Approximate values from a learned model for real and hypothetical materials (not calculations)

Calculations on Ga2MgSe2S2 (space group R-3m, rhombohedral) with ML-r²SCAN+rVV10 yield a lateral contraction ratio ν of 0.257.
With ML-r2SCAN meta-GGA, we obtain for BaNi2In9 (space group P6/mmm) a lateral contraction ratio ν of 0.369.
Calculations on Hf3Sb3As2Pt (space group P3m1, trigonal) with ML-r2SCAN meta-GGA yield a lateral contraction ratio ν of 0.310.
With ML-r2SCAN meta-GGA, we obtain for Y6C2Te3S (space group C2/m, monoclinic) a lateral contraction ratio ν of 0.223.
With ML-r²SCAN+rVV10, we obtain for Bi2InCa (space group P4/mmm, tetragonal) a lateral contraction ratio ν of 0.368.
Calculations on CoHf2S4 (space group Cm) with ML-r2SCAN meta-GGA yield a lateral contraction ratio ν of 0.263.
With ML-r2SCAN meta-GGA, we obtain for Nb28Sc5B7C16 (space group P-1, triclinic) a lateral contraction ratio ν of 0.251.
Calculations on GaCuMgSc (space group F-43m, cubic) with ML-r2SCAN meta-GGA yield a lateral contraction ratio ν of 0.259.
With ML-r2SCAN meta-GGA, we obtain for Sn6Ir4Y (space group I-42m, tetragonal) a lateral contraction ratio ν of 0.310.
Calculations on RuCo3Sc9Mg4La (space group R-3m, rhombohedral) with ML-r2SCAN meta-GGA yield a lateral contraction ratio ν of 0.289.
With ML-r²SCAN+U, we obtain for KFe2Mo3O12 (space group P-421c) a lateral contraction ratio ν of 0.273.
With ML-r2SCAN meta-GGA, we obtain for W2FeCuO8 (space group C2/c, monoclinic) a lateral contraction ratio ν of 0.324.
Calculations on Yb3Au6Si2 (space group Im-3m) with ML-r2SCAN meta-GGA yield a lateral contraction ratio ν of 0.326.
With ML-r2SCAN meta-GGA, we obtain for Zr2HfC3 (space group Immm, orthorhombic) a lateral contraction ratio ν of 0.195.
Calculations on BeGe2B2O8 (space group I41/acd) with ML-r2SCAN meta-GGA yield a lateral contraction ratio ν of 0.232.
Calculations on MnTh2B3 (space group R-3m, rhombohedral) with ML-r2SCAN meta-GGA yield a lateral contraction ratio ν of 0.217.